Predictions of a model fitted to DFT for possibly hypothetical materials (not calculations)

[ML-DD-r2SCANH with spin-orbit coupling] rhombohedral Ba1 F6 Ge1 (R-3m): estimated band gap = 11.3 eV
[ML-HSE06 + spin-orbit coupling] Al0.5625Ga0.4375As0.4375Sb0.5625/GaSb0.125As0.875 heterojunction on GaSb(001) (remark: this method failed a lab check): electron barrier from the first layer into the second = -0.9 eV
[ML-r2SCAN+rVV10] RbSr2US5 (Immm), at 300 K: isotopically pure lattice thermal conductivity = 1.5 W/(m K)
[ML-r2SCAN+rVV10] amorphous Si29As16Se55 (remark: a learned potential made the glass): Young's modulus = 15 GPa
[ML-r2SCAN meta-GGA] orthorhombic Ba2P2O7: electronic permittivity = 2.7
[ML-r2SCAN+rVV10] a-YSiNH (atomic ratio Y:Si:N:H = 52:20:18:10, density 2.307 g/cm³) (remark: a learned potential made the glass): Young's modulus = 85 GPa
[ML-r2SCAN+rVV10 with HSE06 band edges] AuAl2(111)–1L ZrS2 interface (remark: this method failed a lab check): electron barrier = 0.4 eV
[ML-r2SCAN+rVV10] PdBi2–1L PdS2 interface: unrelaxed work of separation = 0.4 J/m²
[ML-r2SCAN meta-GGA] trigonal As2 Bi3 O38 Pt3 Ta9 (P-31c): formation energy = -2.2 eV per atom
[ML-r2SCAN+rVV10] B2 HoMg(110) on top of cubic Si(110) (remark: this method failed a lab check): work of separation = 3.0 J/m²
[ML-r2SCAN with HSE06's shift] a-GeTe (atomic ratio Ge:Te = 37:63) (remark: a learned potential made the glass; this method failed a lab check): estimated Tauc gap = 0.4 eV
[ML-r2SCAN+D3] amorphous Sb37S63 (remark: a learned potential made the glass): formation energy = -0.2 eV/atom
[ML-r2SCAN meta-GGA] crystalline BaTaN2/a-Al2O3 interface, with 7 interfacial O atoms per nm² (remark: a learned potential made the glass): unrelaxed work of separation = 2.8 J/m²
[ML-r2SCAN meta-GGA] largely disordered Cr3Pb/a-SiO2 interface (remark: a learned potential made the glass): unrelaxed work of separation = 0.4 J/m²
[ML-HSE06 hybrid DFT] monoclinic N2 S2 Sn1 (Cm), H_i center (remark: further charges may be stable): transition level above valence band (0/-1) = 2.2 eV
[ML-r2SCAN meta-GGA] LiCu2SbS4 (Cc), at 300 K: isotopically pure lattice thermal conductivity = 4 W/(m K)